Estimates, from a fitted model

For each compound: ML-estimated elastic constant c44 [GPa]; ML-estimated Debye temperature [K]
HgTe0.94Se0.06 = 19.0 140
P-3m1 Mg0.99Mn0.01O2H2 = 21.9 570
V0.86Ni0.14 = 55 420
KCsI2 = 3.57 110
W2.9Pt1.1 = 94 330
Cu0.99Au0.01 = 76 340
B0.92SbIn0.08 = 88 420
HoGaI6 = 7.5 110
P42/mnm Ni(PO3)2 = 64 590
Pd0.88W0.12 = 98 300